A fitted model's guesses for materials that may not exist (not calculations)

When the ZnxCd1−xSe (x = 0.6875)/ZnxCd1−xSe (x = 0.5) interface (substrate: Zn0.875Cd0.125Se(001)) is calculated with ML-HSE06 + spin-orbit coupling (remark: this method failed a lab check), the conduction band offset Ec(second layer) − Ec(first layer) is -0.17 eV.
We ran ML-r2SCAN+rVV10 on SrCdGeSe4(010) surface (#40) and found that its ionization potential is 4.95 eV.
We ran ML-DFT (r2SCAN) on KAuI4O12 (#2) and found that its effective mass of electrons is 7.1 m0.
We ran ML-HSE06 + spin-orbit coupling on the MgxZn1−xO (x = 0.1875)/AlxGa1−xN (x = 0.875) interface (substrate: GaN(0001)) (remark: this method failed a lab check) and found that its conduction band offset Ec(second layer) − Ec(first layer) is 1.25 eV.
We ran ML-DFT (r2SCAN) on a-SiO2/(Dy,Y)Ox/a-HfO2 (Dy:Y = 50:50 in the interlayer) (remark: a learned potential made the glass; this method failed a lab check; the HfO2 is largely crystalline) and found that its Vth change is -0.390 V.
We ran ML-DFT (r2SCAN) on KGaAuSe3O11 (C2/m) and found that its high-frequency dielectric constant is 3.38.
When Zn3CoSe4 (Pmc21) is calculated with ML-DFT (r2SCAN), the ε_elec from r2SCAN is 6.83.
When Ni3Cu (#166) is calculated with ML-DFT (r2SCAN), the Drude plasma frequency is 6.47 eV.
We ran ML-hybrid DFT (HSE06) on ZnZr2VF11 (C2/m) and found that its predicted energy gap is 1.95 eV.
We ran ML-r2SCAN+rVV10 on Ba2YGaTe5 (#36) (temperature: 300 K) and found that its κ_lat without phonon-isotope scattering is 1.38 W/m·K.
When In0.125Ga0.875P0.75Sb0.25/GaAs0.875Sb0.125 on In0.25Al0.75As(001) is calculated with ML-HSE06 + spin-orbit coupling (remark: this method failed a lab check), the valence band offset Ev(first layer) − Ev(second layer) is -0.07 eV.
We ran ML-DFT (r2SCAN) on the (110) surface of Ba4Sr3Nb9In3O30 (P-43m) and found that its γ_surf is 1.04 J/m^2.